Surrogate-model predictions

ML-estimated HSE06 predicts that a substitutional carbon impurity at the oxygen site adjacent to a substitutional gallium impurity at the aluminum site in theta-Al<sub>2</sub>O<sub>3</sub> [C2/m, No. 12] (remark: shallow levels aren't counted) has a transition level above valence band (+4/+3) of 1.32 eV.

ML-HSE06 gives a substitutional aluminum impurity at the silicon site adjacent to a beryllium interstitial defect in alpha-quartz O<sub>2</sub>Si [P3<sub>2</sub>21, No. 154] (remark: shallow levels aren't counted) a transition level above valence band (+1/-1) of 6.19 eV.

estimated HSE06 predicts that a substitutional beryllium impurity at the aluminum site adjacent to a substitutional iron impurity at the aluminum site in wurtzite AlN [P6<sub>3</sub>mc, No. 186] (remark: shallow levels aren't counted) has a transition level above valence band (0/-1) of 1.19 eV.

ML-estimated HSE06 gives interstitial Cr next to interstitial N in wurtzite GaN [P63mc] (remark: shallow levels aren't counted) a transition level above valence band (+3/+2) of 0.72 eV.

surrogate HSE06 gives In on Zr's site next to Ti on Zr's site in monoclinic ZrO2 [P21/c] (remark: shallow levels aren't counted) a transition level above valence band (-1/-2) of 3.98 eV.

ML-predicted HSE06 gives a substitutional rhenium impurity at the hafnium site adjacent to a hydrogen interstitial defect in ordered Hf<sub>0.5</sub>Zr<sub>0.5</sub>O<sub>2</sub> [Pc, No. 7] (atomically ordered alloy) (remark: shallow levels aren't counted) a transition level above valence band (+3/+2) of 2.51 eV.

surrogate HSE06 predicts that Be on In's site next to Be on In's site in bixbyite In2O3 [Ia-3] (remark: shallow levels aren't counted) has a transition level above valence band (+2/+1) of 0.74 eV.

estimated HSE06 gives a substitutional manganese impurity at the silicon site adjacent to a substitutional titanium impurity at the zirconium site in zircon-type O<sub>4</sub>SiZr (remark: shallow levels aren't counted) a transition level above valence band (-1/-2) of 4.05 eV.

ML-estimated HSE06 predicts that a substitutional silver impurity at the cadmium site adjacent to a substitutional silicon impurity at the tellurium site in zinc-blende CdTe (remark: shallow levels aren't counted) has a transition level above valence band (+1/-1) of 0.34 eV.

estimated HSE06 gives a substitutional boron impurity at the titanium site adjacent to a carbon interstitial defect in anatase O<sub>2</sub>Ti (remark: shallow levels aren't counted) a transition level above valence band (+4/+3) of 0.5 eV.

ML-predicted HSE06 gives a substitutional tungsten impurity at the hafnium site adjacent to a hydrogen interstitial defect in HfO<sub>2</sub> [Pca2<sub>1</sub>, No. 29] (remark: shallow levels aren't counted) a transition level above valence band (+3/+2) of 2.91 eV.

ML-HSE06 gives substitutional aluminum adjacent to substitutional tellurium in C [Fd-3m, No. 227] (remark: shallow levels aren't counted) a transition level above valence band (0/-1) of 4.37 eV.

estimated HSE06 predicts that a substitutional sodium impurity at the gallium site adjacent to a substitutional niobium impurity at the gallium site in beta-Ga<sub>2</sub>O<sub>3</sub> (remark: shallow levels aren't counted) has a transition level above valence band (+2/+1) of 0.45 eV.

ML-predicted HSE06 gives As on Ge's site next to P on Ge's site in zinc-blende SiGe [F-43m] (an ordered alloy) (remark: shallow levels aren't counted) a transition level above valence band (+2/+1) of 0.86 eV.

ML-estimated HSE06 gives a substitutional magnesium impurity at the tin site adjacent to antisite oxygen on the tin sublattice in rutile O<sub>2</sub>Sn [P4<sub>2</sub>/mnm, No. 136] (remark: shallow levels aren't counted) a transition level above valence band (0/-1) of 1.67 eV.

estimated HSE06 gives a carbon interstitial defect adjacent to a hydrogen interstitial defect in cubic O<sub>3</sub>Y<sub>2</sub> (remark: shallow levels aren't counted) a transition level above valence band (-1/-3) of 4.53 eV.

estimated HSE06 predicts that a substitutional bismuth impurity at the silicon site adjacent to a substitutional phosphorus impurity at the silicon site in 3C-CSi (remark: shallow levels aren't counted) has a transition level above valence band (+2/0) of 2.12 eV.

ML-HSE06 gives a substitutional copper impurity at the magnesium site adjacent to a lithium interstitial defect in B1 MgO (remark: shallow levels aren't counted) a transition level above valence band (+1/0) of 3.02 eV.

surrogate HSE06 gives a substitutional boron impurity at the lanthanum site adjacent to a substitutional carbon impurity at the oxygen site in hexagonal La<sub>2</sub>O<sub>3</sub> (remark: shallow levels aren't counted) a transition level above valence band (-1/-2) of 3.57 eV.

ML-estimated HSE06 predicts that a substitutional sodium impurity at the silicon site adjacent to a potassium interstitial defect in β-N<sub>4</sub>Si<sub>3</sub> (remark: shallow levels aren't counted) has a transition level above valence band (+1/0) of 0.43 eV.

ML-HSE06 predicts that a substitutional lanthanum impurity at the zinc site adjacent to a substitutional zirconium impurity at the zinc site in wurtzite OZn [P6<sub>3</sub>mc, No. 186] (remark: shallow levels aren't counted) has a transition level above valence band (+3/+2) of 2.29 eV.

ML-predicted HSE06 gives a substitutional carbon impurity at the nitrogen site adjacent to a substitutional strontium impurity at the boron site in hexagonal BN (remark: shallow levels aren't counted) a transition level above valence band (+1/0) of 1.23 eV.

estimated HSE06 gives a copper interstitial defect adjacent to a hydrogen interstitial defect in zinc-blende AsGa [F-43m, No. 216] (remark: shallow levels aren't counted) a transition level above valence band (+2/0) of 0.37 eV.

estimated HSE06 predicts that a substitutional selenium impurity at the sulfur site adjacent to a hydrogen interstitial defect in tungstenite (S<sub>2</sub>W) [P6<sub>3</sub>/mmc, No. 194] (remark: shallow levels aren't counted) has a transition level above valence band (+1/-1) of 1.13 eV.

ML-estimated HSE06 gives Cd on W's site next to Ti on W's site in 2H-WSe2 [P63/mmc] (remark: shallow levels aren't counted) a transition level above valence band (0/-1) of 0.21 eV.

estimated HSE06 predicts that a substitutional gallium impurity at the germanium site adjacent to a substitutional iodine impurity at the oxygen site in rutile GeO<sub>2</sub> (remark: shallow levels aren't counted) has a transition level above valence band (+3/+2) of 0.06 eV.

ML-predicted HSE06 gives C on S's site next to Y on Mo's site in 2H-MoS2 [P63/mmc] (remark: shallow levels aren't counted) a transition level above valence band (-1/-2) of 0.91 eV.

ML-HSE06 gives a substitutional barium impurity at the silicon site adjacent to a substitutional iron impurity at the silicon site in N<sub>2</sub>OSi<sub>2</sub> [Cmc2<sub>1</sub>, No. 36] (remark: shallow levels aren't counted) a transition level above valence band (+1/0) of 0.65 eV.